Estimated by a model fitted to DFT

hexagonal ThIr5 (11-21)/orthorhombic Mg2SiO4 (010) interface / surrogate r²SCAN+rVV10 (remark: this method failed a lab check: work of separation) / interfacial work of separation 1.95 J/m^2
Ca(001) on YSi(010) (CrB structure) / surrogate r²SCAN+rVV10 (remark: this method has passed no lab check, and failed one on pairs that react) / interfacial work of separation 1.2 J/m^2